According to ML-DFT-r2SCAN, BaCu3Si6 in Cmcm has a colour CIELAB (L*) of 80.1. At the ML-r2SCAN+U shifted to the HSE06 gap level, triclinic Co2TeO4 in P-1 shows a birefringence at long wavelengths of 0.135. At the ML-DFT-r2SCAN level, tetragonal Sr2Pd4Ge3As in P-4m2 shows a Young's modulus of 78 GPa. At the ML-DFT-HSE06 level, a V_{O} center in monoclinic Si(SeO3)2 in P2_1/c (remark: further charges may be stable) shows a transition level below conduction band (+1/0) of 3.89 eV.